Task: estimate the ML-DFT (r2SCAN) result for Cs6PdSn2 in #189.
Answer: longitudinal wave velocity 2.07 km s⁻¹

Q: What does ML-r2SCAN+rVV10 give for AgMgGaSe3 in #8?
A: The elastic stiffness C13 is 44 GPa.

Q: What does ML-r2SCAN+rVV10 give for La4SrTe2S in #10?
A: The lowest bulk plasmon energy is 11.5 eV.

Q: What does ML-r2SCAN+rVV10 give for NiAl(110)/LiTaO3(11−20) (lithium niobate structure) (remark: this method failed a lab check)?
A: The Young's contact angle is 112 degrees.

Q: What does ML-DFT (r2SCAN) give for VPd4Ge in C2/m?
A: The net magnetic moment μ is 0.000 μB/atom.

Task: estimate the ML-DFT (r2SCAN) result for Lu2Mg3Sc9Fe24Ir4 in #166.
Answer: imaginary dielectric function ε2 (interband only) at 1 eV 44.0

Q: What does ML-DFT (r2SCAN) give for Nb6VRh in #200?
A: The imaginary dielectric function ε2 (interband only) at 1.25 eV is 55.1.

Q: What does ML-r2SCAN shifted to the HSE06 gap give for Cu2GeO4 in #141?
A: The index of refraction at 589 nm is 2.09.

Task: estimate the ML-DFT (PBEsol) result for barite (BaSO4).
Answer: estimated smallest valence-to-conduction band separation at the same k-point 6.17 eV

Q: What does ML-r2SCAN+rVV10 shifted to the HSE06 gap give for PdFe(NH3)4O4 in #141?
A: The ideal PCE at 0.5 μm absorber thickness (direct transitions only) is 0.2 %.

Q: What does ML-DFT (r2SCAN) give for PuRu3B2 in #191?
A: The reflectivity for light of wavelength 550 nm is 49.2 %.

Task: estimate the ML-DFT (r2SCAN) result for Ac2Pd6Si in #225.
Answer: Young's modulus of elasticity 56 GPa

Q: What does ML-r2SCAN+U give for CrNiS4 in #9?
A: The birefringence Δn at 589 nm is 0.89.

Q: What does ML-hybrid DFT (HSE06) give for Ba2HoTaO6 in Fm-3m?
A: The below-bandgap Fresnel reflectance is 0.114.

Task: estimate the ML-r2SCAN+rVV10 result for LaLuSe3 in Pnma.
Answer: T_Debye 251 K

Q: What does ML-r2SCAN+rVV10 give for amorphous As40Sb11Se49 (remark: a learned potential made the glass)?
A: The average coordination number Z is 2.5.